Output of a DFT surrogate for real and hypothetical materials (not simulated directly)

With ML-r²SCAN, we obtain for Pt9In2Ge in P4/mmm, No. 123 a plasma frequency of 3.16 eV.

With ML-r²SCAN, we obtain for YMg11In in P3m1 a plasma frequency of 3.96 eV.

Calculations on Ru6Ni5Si in Cmmm with ML-r²SCAN yield a plasma frequency of 3.69 eV.

Calculations on Si2AsS in R-3m with ML-r²SCAN yield a plasma frequency of 4.04 eV.